Neural-network predictions

Formula, Method, Remark, Valence band offset ΔEv (positive if lower in GaAs0.625Sb0.375) [eV]
interface of GaP1−xSbx (x = 0.625) with GaAs1−xSbx (x = 0.375) on a (001) In0.625Al0.375As substrate, ML-HSE06 + SOC, this method failed a lab check, 0.03